Surrogate-model predictions

Pnma YAlO3(001) on Fm-3m PbS(110); ML-estimated r²SCAN+rVV10; work of separation 0.8 J/m²
RuIn$_{3}$(101) (P4$_{2}$/mnm)/CaO(100) (Fm$\bar{3}$m); ML-estimated r²SCAN+rVV10; work of separation 0.72 J/m²
P4/mmm TiAl(110) on Pn-3m Cu2O(110); ML-estimated r²SCAN+rVV10 (remark: this method failed a lab check: work of separation); work of separation 3.11 J/m²
AlSb(111)B (F$\bar{4}$3m)/MgI$_{2}$(0001) (P$\bar{3}$m1); ML-estimated r²SCAN+rVV10; work of separation 0.22 J/m²
Pm-3m PrHg(110) on Pnnm RuSb2(110); ML-estimated r²SCAN+rVV10 (remark: this method failed a lab check: work of separation); work of separation 1.77 J/m²
PdCoO$_{2}$(0001) (R$\bar{3}$m)/Hf$_{3}$AlN(001) (Cmcm); ML-estimated r²SCAN+rVV10; work of separation 5.35 J/m²
Fm-3m Li2O(111) on P63mc CdSe(10-10); ML-estimated r²SCAN+rVV10; work of separation 0.43 J/m²
Mo$_{2}$B(101) (I4/mcm)/SrSn$_{2}$As$_{2}$(0001) (R$\bar{3}$m); ML-estimated r²SCAN+rVV10; work of separation 1.95 J/m²
P4/nmm CaHCl(001) on F-43m TiNiSn(100); ML-estimated r²SCAN+rVV10; work of separation 0.36 J/m²
PdF$_{4}$(010) (Fdd2)/Ge(100) (Fd$\bar{3}$m); ML-estimated r²SCAN+rVV10; work of separation 3.89 J/m²
MoS$_{2}$(0001) (R3m)/4H SiC(0001)B; ML-estimated r²SCAN+rVV10; work of separation 0.74 J/m²
I4/mmm TiAl3(001) on P4/mmm TiAl(110); ML-estimated r²SCAN+rVV10; work of separation 3.16 J/m²
R-3m PtCoO2(01-12) on P-6m2 NbN(10-10); ML-estimated r²SCAN+rVV10; work of separation 2.37 J/m²
Al(111)–TiAl-ended antiperovskite-type Ti$_{3}$AlC(111) interface; ML-estimated r²SCAN+rVV10 (remark: this method has passed no lab check, and failed one on pairs that react); work of separation 3.23 J/m²
YAlO$_{3}$(001) (Pnma)/KLaO$_{2}$(10$\bar{1}$4) (R$\bar{3}$m); ML-estimated r²SCAN+rVV10; work of separation 0.94 J/m²
Fm-3m ScB12(111) on Fm-3m Rh(111); ML-estimated r²SCAN+rVV10; work of separation 5.91 J/m²
Sn(101) (I4$_{1}$/amd)/Pt$_{2}$Te$_{3}$(0001) (R$\bar{3}$m); ML-estimated r²SCAN+rVV10; work of separation 0.53 J/m²
Ta$_{5}$B$_{6}$(010) (Cmmm)/CdSe(11$\bar{2}$0) (P6$_{3}$mc); ML-estimated r²SCAN+rVV10 (remark: this method failed a lab check: work of separation); work of separation 1.23 J/m²
Pa(101) (I4/mmm)/MgGeN$_{2}$(010) (Pna2$_{1}$); ML-estimated r²SCAN+rVV10 (remark: this method failed a lab check: work of separation); work of separation 3.43 J/m²
I4/mcm TiSb2(112) on P212121 BaGeO3(001); ML-estimated r²SCAN+rVV10 (remark: this method failed a lab check: work of separation); work of separation 1.34 J/m²
I41/a AgTcO4(112) on Pm-3m Ca3BiN(110); ML-estimated r²SCAN+rVV10; work of separation 1.16 J/m²
Pm-3m TmAu(110) on P6/mmm NbAu2(10-10); ML-estimated r²SCAN+rVV10; work of separation 3.38 J/m²
Ir(100) (Fm$\bar{3}$m)/ThTe(111) (Pm$\bar{3}$m); ML-estimated r²SCAN+rVV10; work of separation 4.25 J/m²
Ta$_{4}$N$_{5}$(100) (I4/m)/Co(10$\bar{1}$0) (P6$_{3}$/mmc); ML-estimated r²SCAN+rVV10; work of separation 2.78 J/m²